the interface of Al<sub>0.5625</sub>Ga<sub>0.4375</sub>As<sub>0.625</sub>Sb<sub>0.375</sub> with In<sub>x</sub>Al<sub>1−x</sub>As (x = 0.25), pseudomorphic on GaSb(001) was studied in ML-HSE06 with spin–orbit coupling (remark: this method failed a lab check), where its CBO (In<sub>0.25</sub>Al<sub>0.75</sub>As − Al<sub>0.5625</sub>Ga<sub>0.4375</sub>As<sub>0.625</sub>Sb<sub>0.375</sub>) equals -0.03 eV.
Within ML-DFT-r2SCAN, lanthanum sulfate in R3 is found to have an elastic shear modulus of 15.3 GPa.
Within ML-DFT-r2SCAN, TiNi2Ga on GaAs(001) is found to have an interface energy per unit area of 0.84 J m-2.
amorphous 63.9Ga<sub>2</sub>O<sub>3</sub>-36.1TiO<sub>2</sub> (mol%) was studied in ML-r2SCAN+rVV10 (remark: a learned potential made the glass), where its elastic modulus equals 112 GPa.
Within ML-r2SCAN+rVV10, TiZnAl<sub>5</sub>As<sub>7</sub> in P2<sub>1</sub> is found to have an electron band mass of 1.63 m₀.
BaLaGa<sub>3</sub>O<sub>7</sub> in Cmm2 was studied in ML-r2SCAN+U, where its elastic shear modulus equals 43.9 GPa.
Co<sub>64</sub>Fe<sub>26</sub>P<sub>10</sub> metallic glass was studied in ML-DFT-r2SCAN (remark: a learned potential made the glass), where its ρ equals 8.16 g/cm³.
the interface of InAs<sub>1−x</sub>P<sub>x</sub> (x = 0.125) with GaAs, pseudomorphic on Si<sub>0.25</sub>Ge<sub>0.75</sub>(110) was studied in ML-HSE06 with spin–orbit coupling (remark: this method failed a lab check), where its VBO (InAs<sub>0.875</sub>P<sub>0.125</sub> − GaAs) equals 0.38 eV.
Within ML-DFT-r2SCAN, MgGaBO<sub>4</sub> in Imma is found to have a static dielectric constant of 9.7.
Oxygen vacancy migration in Sm<sub>2</sub>O<sub>2</sub>(CN<sub>2</sub>) in P-3m1 (ion charge: -2, path: the easiest) was studied in ML-r2SCAN on a learned potential's paths, where its migration barrier E<sub>m</sub> equals 0.61 eV.
the (100) La<sub>8</sub>Ni<sub>2</sub>Rh surface in C2/m was studied in ML-RPBE, where its DFT-RPBE CO adsorption energy equals -2.18 eV.
NiMnSi<sub>2</sub>O<sub>6</sub> in C2/c was studied in ML-r2SCAN+U, where its α<sub>V</sub>/3 at 300 K equals 7.9 ppm/K.
Within ML-DFT-r2SCAN, a neutral cobalt monovacancy (VCo) in Co<sub>4</sub>NiIr<sub>3</sub> in C2/m (Co-rich growth conditions) is found to have a ΔE<sub>f</sub> of 1.64 eV.
In3Ti2S8 in Imm2 was studied in ML-r2SCAN+rVV10, without spin-orbit coupling, averaged at 300 K, over all directions, where its mean hole effective mass m<sub>h</sub>* equals 5.1 m₀.
A selenium-on-magnesium antisite defect (SeMg) in Sm<sub>2</sub>MgSe<sub>4</sub> in Fd-3m was studied in ML-r2SCAN with HSE06 band edges (remark: further charges may be stable; 4f levels left out), where its trap level E<sub>t</sub> − E<sub>v</sub> (1+/0) equals 0.54 eV.
P<sub>28</sub>H<sub>28</sub>Nb<sub>2</sub>O<sub>8</sub> in P-1 was studied in ML-r2SCAN+rVV10, where its electron band mass equals 7.7 m₀.